Calculated results with some random noise added

We ran approximate HSE06 on a fluorine atom at an interstitial site beside calcium at a hafnium site in monoclinic HfO2 (P21/c) (remark: Ca_Hf–F_i(-1) can rearrange into a lower defect; the host may rearrange around Ca_Hf–F_i(-1); Ca_Hf–F_i can rearrange into a lower defect) and found that its -1/-3 level below the conduction band minimum is 3.72 eV.
When a nearest-neighbor pair of Ti substituting for Hf and a N atom occupying an O site in HfZrO4 (Pc) (an ordered alloy) is calculated with approximate HSE06, the CBM-referenced depth of ε(-1/-2) is 1.57 eV.
When Ge substituting for Zr next to Ta at a site normally held by Zr in monoclinic ZrO2 is calculated with approximate HSE06, the depth of the +1/-1 level below the CBM is 1.63 eV.
When a complex of a Ga atom occupying an Al site and substitutional N on the O sublattice in corundum (Al2O3) is calculated with approximate HSE06, the distance of the +1/0 level below the conduction band is 6.87 eV.
When the Ge_Y-Hf_Y complex in bixbyite Y2O3 is calculated with approximate HSE06, the charge transition level (-1/-2) below the conduction band minimum is 0.83 eV.
We ran approximate HSE06 on Fe in place of one Ga atom next to Li in place of one Ga atom in beta-Ga2O3 (C2/m) and found that its +1/0 level below the conduction band minimum is 2.87 eV.
When a nearest-neighbor pair of substitutional Y on the Ge sublattice and P at a Ge site in quartz-type GeO2 is calculated with approximate HSE06, the energy of the +1/0 transition below the conduction band bottom is 3.81 eV.
When Ga replacing a Si atom next to interstitial O in 4H-SiC is calculated with approximate HSE06, the E_C − ε(+1/0) is 2.44 eV.
When the F_N-V_Ga pair in hexagonal GaN is calculated with approximate HSE06, the E_C − ε(+1/0) is 2.57 eV.
We ran approximate HSE06 on the Hf_Si-P_Si pair in α-quartz SiO2 (P3221) (remark: Hf_Si–P_Si(-1) has rearranged away from the named sites; the host may rearrange around Hf_Si–P_Si(-1)) and found that its transition level below conduction band (+1/-1) is 2.73 eV.
We ran approximate HSE06 on the first-neighbour pair formed by the P-on-Si substitution and P substituting for Si in HfSiO4 (I41/amd) (remark: some electrons of P_Si–P_Si(-4) may be the host's own; P_Si–P_Si(-4) may not be converged) and found that its -2/-4 transition level relative to the CBM (downward) is 0.73 eV.